ML estimates for known or invented materials:

monoclinic Rb2SbBr5 in C2
functional: ML-DFT (r2SCAN)
r2SCAN gap without the coupling: 2.21 eV

monoclinic C13H9ClN2O2 in P21
functional: ML-r2SCAN + SOC
r2SCAN gap with the coupling: 2.74 eV

hexagonal Hf5Pt3O in P63/mcm
functional: ML-DFT (r2SCAN)
interband ε2 (2 eV): 17.9

tetragonal KRb3Mn4O16 in I41/a
functional: ML-DFT (r2SCAN)
r2SCAN gap without the coupling: 2.23 eV

rhombohedral HfZnGa6 in R-3m, (10-11) face
functional: ML-DFT (r2SCAN)
tensile surface stress averaged over directions: 1.14 N/m

orthorhombic Ba2SbYS5 in Cmc21
functional: ML-r2SCAN+rVV10
transverse sound speed: 2.35 km/s

monoclinic In2BiSbPd10 in C2/m
functional: ML-DFT (r2SCAN)
daylight through a 10 nm film: 26.0 %

Y2MgRhO6 in R3
functional: ML-DFT (r2SCAN)
vibrational free energy (200 K): 54.6 meV/atom